Machine-learning estimates for possibly hypothetical materials.

Within ML-DFT (r2SCAN), Cu2Ga6In [Immm] is found to have a R at λ = 633 nm of 80.3 %.
C16H10ClSO2 [P-1] was studied in ML-hybrid DFT (HSE06), where its predicted band gap in the presence of spin-orbit coupling equals 2.30 eV.
A neutral V_{Mg} center in ZrMgN2 [P6_3/mmc] (at the Mg-rich extreme) was studied in ML-DFT (r2SCAN), where its ΔE_f without atomic relaxation equals 6.9 eV.
Within ML-r2SCAN+U shifted to the HSE06 gap, Fe9Ga9Y10B4O48 [P-1] is found to have a long-wavelength birefringence of 0.048.
Sr2As3 [P2_1/c] was studied in ML-r2SCAN+rVV10 shifted to the HSE06 gap, where its n at 589 nm equals 3.89.
Co8SbS8 [Fm-3m] was studied in ML-DFT (r2SCAN), where its fractional change in magnetic moment per fractional change in volume equals 7.60.
PbTl4Se4 [P-1] was studied in ML-r2SCAN with spin–orbit coupling, where its E_g (r2SCAN+SOC) equals 0.81 eV.
Sr6Cr2Si6Ir [Pm] was studied in ML-DFT (r2SCAN), where its average elastic wave velocity v_m equals 3.02 km s⁻¹.
BeZn2Te3 [P3_1] was studied in ML-r2SCAN+rVV10, where its mass density equals 5.51 g/cm3.
NiMnHf2 [P4/mmm] was studied in ML-DFT (r2SCAN), where its R at λ = 550 nm equals 48.6 %.
Within ML-DFT (r2SCAN), SrRbAtO6 [P312] is found to have a ΔE_f with SOC of -1.04 eV atom⁻¹.
Within ML-DFT (r2SCAN), Ag3Y4C [I4/mmm] is found to have an elastic constant C33 of 127 GPa.
Hf2NiC [Cmcm] was studied in ML-DFT (r2SCAN), where its predicted band gap in the presence of spin-orbit coupling equals 0.00 eV.
Within ML-r2SCAN+U, Ni2AgK3F9 [C2/m] is found to have a net magnetization of 0.052 T.
IrGaCr2 [Pmm2] was studied in ML-DFT (r2SCAN), where its largest sphere-integrated spin magnetic moment equals 2.68 μ_B.
Ga2Mn5Si [C2/m] was studied in ML-DFT (r2SCAN), where its absorptive part ε_2 of the interband dielectric function averaged from 800 to 2500 nm equals 34.8.